At the ML-r2SCAN with HSE06 band edges level, F_N in Ca2BN2F in Pnma (growth conditions most conducive to defect formation) (remark: further charges may be stable) shows a defect formation energy at mid-gap of 1.57 eV.
According to ML-r2SCAN+rVV10 with HSE06 band edges, Fe_Bi in Bi2OS2 in P-1 (growth conditions most conducive to defect formation) (remark: further charges may be stable) has a defect formation energy at mid-gap of 1.60 eV.
According to ML-r2SCAN with HSE06 band edges, Va_Al in CoBe4Al in Cc (growth conditions most conducive to defect formation) (remark: further charges may be stable) has a defect formation energy at mid-gap of 1.44 eV.
At the ML-r2SCAN with HSE06 band edges level, Hf on Ta's site in SrTa2O6 in P21/c (in the growth that favours it most) (remark: further charges may be stable) shows a defect formation energy at mid-gap of 0.04 eV.
According to ML-r2SCAN+rVV10 with HSE06 band edges, As vacancy in AlBiAs2 in P-4m2 (in the growth that favours it most) (remark: further charges may be stable) has a defect formation energy at mid-gap of 1.82 eV.
At the ML-r2SCAN+rVV10 with HSE06 band edges level, In_Si in ordered SiTe1.5S0.5 in Cm (growth conditions most conducive to defect formation) (remark: further charges may be stable) shows a defect formation energy at mid-gap of 0.75 eV.
According to ML-r2SCAN with HSE06 band edges, Cl_O in barium bismuth oxide in P21/c (growth conditions most conducive to defect formation) (remark: further charges may be stable) has a defect formation energy at mid-gap of 2.41 eV.
At the ML-r2SCAN+rVV10 with HSE06 band edges level, Er_Ba in BaMg5As2P2 in P-1 (growth conditions most conducive to defect formation) (remark: further charges may be stable) shows a defect formation energy at mid-gap of 0.66 eV.
According to ML-r2SCAN+rVV10 with HSE06 band edges, S_Mn in Y3MnAlS7 in P63 (growth conditions most conducive to defect formation) (remark: further charges may be stable) has a defect formation energy at mid-gap of 1.68 eV.
According to ML-r2SCAN+rVV10 with HSE06 band edges, Al_Zn in Zn2BeSe3 in Cmc21 (growth conditions most conducive to defect formation) (remark: further charges may be stable) has a defect formation energy at mid-gap of 0.16 eV.
At the ML model of the study of a defect (r2SCAN+rVV10, against HSE06's band edges) level, Cu_i in Bi2CuPS4 in I-4 (remark: further charges may be stable) shows an E_f(defect) at E_F = (E_V + E_C)/2 for the most favorable chemical potentials of 0.70 eV.
At the ML-r2SCAN with HSE06 band edges level, C_O in indium orthovanadate in P2/c (growth conditions most conducive to defect formation) (remark: further charges may be stable) shows a defect formation energy at mid-gap of 3.16 eV.
According to ML-r2SCAN with HSE06 band edges, Hf on Sc's site in Sc2S3 in Fddd (in the growth that favours it most) (remark: further charges may be stable) has a defect formation energy at mid-gap of -0.92 eV.
At the ML model of the study of a defect (r2SCAN, against HSE06's band edges) level, H_i in Ti2AlPb2I15Cl6 in Pm (remark: further charges may be stable) shows an E_f(defect) at E_F = (E_V + E_C)/2 for the most favorable chemical potentials of 0.97 eV.
According to ML-r2SCAN with HSE06 band edges, N_Te in BaTe4O9 in C2/c (growth conditions most conducive to defect formation) (remark: further charges may be stable) has a defect formation energy at mid-gap of 3.13 eV.
At the ML model of the study of a defect (r2SCAN, against HSE06's band edges) level, N_i in ordered Ga0.25Al0.75P in Pmn21 (remark: further charges may be stable) shows an E_f(defect) at E_F = (E_V + E_C)/2 for the most favorable chemical potentials of 3.23 eV.